Surrogate-model predictions

| Compound | Symmetry | Case | Functional | Migration barrier [eV] |
|---|---|---|---|---|
| diamond-cubic silicon | Fd-3m | diffusion of interstitial Sb, q = -1 | surrogate r²SCAN | 0.81 |